Machine-learning estimates, not calculations

With estimated HSE06, we obtain for the Si_O-V_O pair in monoclinic ZrO2 (P21/c) an association energy for Si_O(0) + v_O(+2) → Si_O–v_O(+2) of 1.32 eV.
With ML-predicted HSE06, we obtain for Te on Si's site next to interstitial Na in Si-I a neutral-state association energy of 0.41 eV.
With ML-HSE06, we obtain for a single Zr atom replacing Hf paired with a single Nb atom replacing Si at nearest-neighbour distance in HfSiO4 (I41/amd) a binding energy of the neutral pair of 0.23 eV.
Calculations on the W-on-Zr substitution adjacent to a vacancy left by a missing O atom in Hf0.5Zr0.5O2 in hafnia's polar orthorhombic form, with Hf and Zr in alternate (001) planes with ML-estimated HSE06 yield a binding energy when E_F lies at the host's own trapped hole's level of -0.09 eV.
Calculations on a W atom occupying an In site next to Y on the Ga site in InGaZnO4 (P2/m) (an ordered alloy) with ML-HSE06 yield a binding energy at E_F = the conduction band's bottom of 0.12 eV.
With ML-predicted HSE06, we obtain for a complex of the Na_Al substitutional defect and one Fe atom in place of a host Al atom at nearest-neighbour separation in α-Al2O3 (remark: shallow levels aren't counted) a +1/0 thermodynamic level (from VBM) of 0.71 eV.
With estimated HSE06, we obtain for a Be atom occupying a Hf site next to O on the Hf site in monoclinic HfO2 (remark: shallow levels aren't counted) a location of ε(+1/0) above the valence band edge of 1.2 eV.
With estimated HSE06, we obtain for the B_La-Zr_La pair in A-La2O3 a binding energy of the complex formed via B_La(+1) + Zr_La(+1) → B_La–Zr_La(+2) of 0.34 eV.
Calculations on Sr occupying one Ga site next to one Y atom in place of a host Ga atom in beta-Ga2O3 with surrogate HSE06 yield a binding energy of the -1 complex of 0.03 eV.
With ML-estimated HSE06, we obtain for Au occupying one Si site directly beside the Pd_C substitutional defect in 4H-SiC a binding energy (attraction positive) for Au_Si(-2) + Pd_C(0) → Au_Si–Pd_C(-2) of 2.09 eV.
With ML-predicted HSE06, we obtain for C in place of one O atom paired with a Mo atom occupying a Ge site in hexagonal GeO2 (remark: shallow levels aren't counted) a transition level above valence band (+1/0) of 3.22 eV.
With ML-estimated HSE06, we obtain for Mo substituting for Ca paired with Te substituting for F in fluorite CaF2 (remark: shallow levels aren't counted) a transition level above valence band (+5/+4) of 1.61 eV.
Calculations on P substituting for As adjacent to an interstitial Cl atom in zinc-blende GaAs with ML-predicted HSE06 (remark: shallow levels aren't counted) yield a transition level above valence band (+1/-1) of 0.8 eV.
Calculations on the Ag_Ga-Cr_i complex in wurtzite GaN with ML-estimated HSE06 (remark: shallow levels aren't counted) yield a location of ε(+2/+1) above the valence band edge of 0.33 eV.
Calculations on migration of interstitial B in LiTaO3 (R3c) (rhombohedral, charge -1) with estimated r2SCAN yield a migration energy of 1.35 eV.
Calculations on Cl hopping via vacancies in BN (F-43m) (zinc-blende, on N's site, paired with a vacancy of N, charge -1) with ML-predicted r2SCAN yield a diffusion barrier of 7.39 eV.
Calculations on a complex of Nb occupying one W site and substitutional C on the W site at nearest-neighbour separation in bulk 2H-WSe2 with surrogate HSE06 (remark: shallow levels aren't counted) yield a position of the -1/-2 level above the VBM of 1.04 eV.
Calculations on F on O's site next to interstitial Fe in α-quartz SiO2 (P3221) with estimated HSE06 yield a binding energy of the complex formed via F_O(+1) + Fe_i(+1) → F_O–Fe_i(+2) of -1.11 eV.
Calculations on a Se atom occupying a P site next to W at a Ga site in zinc-blende GaP (F-43m) with ML-predicted HSE06 yield a pair binding energy for a Fermi level at mid-gap of 0 eV.
With estimated r2SCAN, we obtain for Mn hopping via vacancies in Ge (Fd-3m) (diamond-cubic, on Ge's site, paired with a vacancy of Ge, charge 0) a migration barrier of 0.88 eV.
With ML-estimated HSE06, we obtain for substitutional Zn on the Al sublattice paired with a Li interstitial in wurtzite AlN (remark: shallow levels aren't counted) a position of the +1/0 level above the VBM of 0.29 eV.
With surrogate HSE06, we obtain for the Al_Zr substitutional defect immediately neighbouring Li on the Si sublattice in zircon (ZrSiO4) (remark: shallow levels aren't counted) a transition level above valence band (+2/+1) of 0.22 eV.
Calculations on the Hf_Y substitutional defect next to P substituting for Y in cubic Y2O3 with surrogate HSE06 (remark: shallow levels aren't counted) yield a -2/-3 transition level relative to the CBM (downward) of 0.44 eV.
With ML-predicted HSE06, we obtain for one As atom in place of a host O atom with H at an interstitial site as its nearest neighbour in MgO (Fm-3m) (remark: shallow levels aren't counted) a E(0/-2) − E_VBM of 5.81 eV.